# Properties predicted by machine learning for real and hypothetical materials (not calculations)

a-Si0.69La0.12Ti0.12Ca0.07Ox; ML-r2SCAN meta-GGA (remark: a learned potential made the glass); static dielectric constant 7.6
Ti2In2O7 in No. 12, vanadium on the Ti site; ML-r²SCAN with HSE06 band edges (remark: further charges may be stable); transition level above valence band (+1/0) 3.29 eV
Ta3Au/α-Ga2O3(0001) interface; ML-r2SCAN meta-GGA; interface energy -1.62 J/m²
BaCa2V2O8 in No. 14, Ca-on-Ba antisite defect; ML-r²SCAN with HSE06 band edges (remark: further charges may be stable); transition level above valence band (0/-1) 5.06 eV
Ag2Nb2As6O21 in No. 176; ML-HSE06 hybrid DFT; predicted band gap 2.95 eV
zinc diarsenide in No. 96, Po on the As site; ML-HSE06 hybrid DFT (remark: further charges may be stable); transition level above valence band (+1/0) 1.12 eV
CuSrTe2 in No. 129, (103) face; ML-r2SCAN meta-GGA; surface energy 0.33 J/m2
Li3BaSrSbN4 in P21; ML-PBE0; formation energy -0.50 eV/atom